the lutetium lanthanum cadmium oxide LuLaCd₂O₆ [R3̄] was studied in ML-r²SCAN, where its electron effective mass equals 0.73 m₀.
ZrVBr6 [P-31m] was studied in ML-r²SCAN+rVV10, where its electron effective mass equals 3.0 m₀.
the lutetium scandium oxide LuScO₃ [P6₃cm] was studied in ML-r²SCAN, where its electron effective mass equals 1.06 m₀.
Within ML-r²SCAN+rVV10, C₁₄H₇F₄NO [P1̄] is found to have an electron effective mass of 6.0 m₀.